ML estimates for materials that may not exist (not simulated directly).

formula; symmetry; system; theory; result
CdIn2TiAs4; I-42m; at 300 K; ML-r2SCAN+rVV10; k_L (no isotope scattering) 7.5 W/(m·K)
Al2Ge2O7(20-21) slab; P63mc; -; ML-r2SCAN+U; VBM depth below vacuum 7.66 eV